PdPt3Rh2Zr3 [P-62m]
functional: ML-r2SCAN
imaginary part of the interband dielectric function at 0.75 eV: 41

Cu6TiZn [I4/mmm]
functional: ML-r2SCAN
imaginary part of the interband dielectric function at 0.75 eV: 40

Mn4SrZr [F-43m]
functional: ML-r2SCAN
imaginary part of the interband dielectric function at 0.75 eV: 46

Ag8Pd3 [C2/m]
functional: ML-r2SCAN
imaginary part of the interband dielectric function at 0.75 eV: 17

CrCu3Nb4 [P4/mmm]
functional: ML-r2SCAN
imaginary part of the interband dielectric function at 0.75 eV: 59

Ca2Pd6GaGe [C2/m]
functional: ML-r2SCAN
imaginary part of the interband dielectric function at 0.75 eV: 33

GaLa2Ni4Sn3 [P4/mmm]
functional: ML-r2SCAN
imaginary part of the interband dielectric function at 0.75 eV: 36

Ag2AuBa4Sb8Y6 [Cm]
functional: ML-r2SCAN
imaginary part of the interband dielectric function at 0.75 eV: 6